formula; symmetry; method; permittivity at 633 nm (ε1)
Sr3Rh4Au4; Immm; ML-DFT (r2SCAN); -4
intermetallic ScLa2Au4; Immm, #71; ML-DFT (r2SCAN); -6
intermetallic La4Mg4Zn11Au33; P6_3mc, #186; ML-DFT (r2SCAN); -13
V5GeC2; Immm, #71; ML-DFT (r2SCAN); 1